# Surrogate-model predictions for possibly hypothetical materials (not first-principles results)

- NiAl contact to GaSb(110): ML-r²SCAN interfacial energy 1.19 J/m^2
- PtPb₄ contact to ZnO(101̄0): ML-r²SCAN interfacial energy 0.91 J/m^2
- Ta3Sn on 4H-SiC(0001): ML-r²SCAN interfacial energy 1.59 J/m^2
- Pd₂Ge contact to Si(111): ML-r²SCAN interfacial energy 0.30 J/m^2
- Nb contact to In₂AsP(001): ML-r²SCAN interfacial energy -0.48 J/m^2
- Ni₃Si contact to H-terminated diamond(110): ML-r²SCAN interfacial energy 1.14 J/m^2
- RuB₂ contact to Ge(001): ML-r²SCAN interfacial energy 1.41 J/m^2
- ErS contact to AlGaAs₂(001): ML-r²SCAN interfacial energy 0.18 J/m^2